| Compound | Symmetry | Theory | Debye temperature of the mean phonon frequency [K] |
|---|---|---|---|
| triclinic TaNbZn2Bi2O10 | #2 | ML-r²SCAN | 612 |
| triclinic Ca6AsP3 | #2 | ML-r2SCAN+rVV10 | 351 |